Neural-network predictions

ML-HSE06 run on BiMoO₆Sc in P-31c finished: predicted E_g = 1.73 eV
ML-r2SCAN run on AsC₃Ti₄ in P6₃/mmc finished: bulk resistivity at room temperature = 28.3 micro-ohm cm